According to ML-r2SCAN+rVV10, Pm-3m NiAl(110) on Pnma GaO2H(100) has a minimum interfacial distance of 1.90 angstrom.
According to ML-DFT (r2SCAN), Zr2TiPt9 (#215) has a reflectivity for light of wavelength 650 nm of 58.6 %.
At the ML-r2SCAN+rVV10 and r2SCAN level, Na7U6VTe2S16O2 (#14) shows a Fröhlich polaron coupling constant for holes of 3.17.
At the ML-hybrid DFT (HSE06) level, BaHfTa2O8 (C2/m) shows an electronic polarizability αe of 20.5 Å³ per formula unit.